Surrogate-model predictions

## elemental silicon, pair made of Fe in an interstitial position and F in an interstitial position
ML-predicted HSE06 hybrid DFT results
E_bind (isolated defects minus complex) for Fᵢ[+] + Feᵢ[0] -> (Fᵢ-Feᵢ)[+]: 0.45 eV

## monoclinic hafnium(IV) oxide in #14, pair made of substitutional Lu on the Hf site and substitutional Cd on the Hf site
surrogate HSE06 hybrid DFT results
E_bind (isolated defects minus complex) for n-type limit, EF = Ec: -0.33 eV